Estimated by a model fitted to DFT

Crystal; Method; Remark; Work of separation [J/m²]
Fm-3m Ag(100) on I4/mmm TiGa3(101); ML-r²SCAN+rVV10; -; 2.1
Cmc21 Cs2S3(010) on Ibam SiS2(010); ML-r²SCAN+rVV10; -; 0.2
Pb (001)/N-terminated tungsten carbide-structured TaN (0001); ML-r²SCAN+rVV10; this method has passed no lab check, and failed one on pairs that react; 1.6
orthorhombic Cu2GeTe3 (101)/monoclinic TaTe2 (20-1) interface; ML-r²SCAN+rVV10; -; 0.5